Estimates from a network trained on simulations (not calculations):

KNaGaNbO5 (P4/nmm) was studied in ML-r2SCAN, where its total infrared intensity equals 5877 km/mol. Within ML-r2SCAN, GaBi3O6 (R-3) is found to have a total infrared intensity of 10215 km/mol. Within ML-PBEsol+U, Sc2CrVO6 (R3) is found to have a total infrared intensity of 10748 km/mol. Within ML-r²SCAN+rVV10 and r²SCAN, YInS3 (P2_1/m) is found to have a total infrared intensity of 2321 km/mol. Within ML-r²SCAN+rVV10 and r²SCAN, AgFe2O3F (P2_1/m) is found to have a total infrared intensity of 5605 km/mol. Within ML-r2SCAN, praseodymium formate (R3m) is found to have a total infrared intensity of 7891 km/mol. Within ML-r²SCAN+rVV10 and PBEsol+U, Bi6MnSe10 (R-3m) is found to have a total infrared intensity of 8700 km/mol. La3ZnCr2B5O12 (C2/c) was studied in ML-r2SCAN, where its total infrared intensity equals 21631 km/mol. Within ML-r²SCAN+rVV10 and r²SCAN, CTe (R-3m) is found to have a total infrared intensity of 230 km/mol. GaAsO3 (P2_1/c) was studied in ML-r2SCAN, where its total infrared intensity equals 3448 km/mol. Within ML-r2SCAN, Be2Si2As3Sb (C2) is found to have a total infrared intensity of 1326 km/mol. Within ML-r2SCAN, SrGd2BeO5 (Pnma) is found to have a total infrared intensity of 7490 km/mol. Within ML-r2SCAN, KCoIO6 (Cc) is found to have a total infrared intensity of 4876 km/mol. Within ML-r2SCAN, Ba2Ge2As3P (C2) is found to have a total infrared intensity of 2217 km/mol. Within ML-r²SCAN+rVV10 and r²SCAN, K2ZnCdF6 (Pm) is found to have a total infrared intensity of 1888 km/mol. LuBO3 (Imma) was studied in ML-r2SCAN, where its total infrared intensity equals 4421 km/mol. Na2MnFe9GeO16 (P2_1) was studied in ML-r²SCAN+U and HSE06, where its total infrared intensity equals 20837 km/mol. Within ML-r2SCAN, PbCr2O7 (P2_1) is found to have a total infrared intensity of 8371 km/mol. Within ML-r²SCAN and HSE06, Ba5TaGaO9 (P31m) is found to have a total infrared intensity of 12222 km/mol. Within ML-r2SCAN, TlAgV2O6 (C2/c) is found to have a total infrared intensity of 8522 km/mol. sodium metaphosphate (P2_1/c) was studied in ML-r2SCAN, where its total infrared intensity equals 2832 km/mol. Within ML-r2SCAN, lutetium niobate (P2/c) is found to have a total infrared intensity of 6462 km/mol. Within ML-r2SCAN, Nd2ZnO4 (C2/m) is found to have a total infrared intensity of 4973 km/mol. Within ML-r²SCAN+U and HSE06, TiNbO4 (I4_1md) is found to have a total infrared intensity of 11257 km/mol.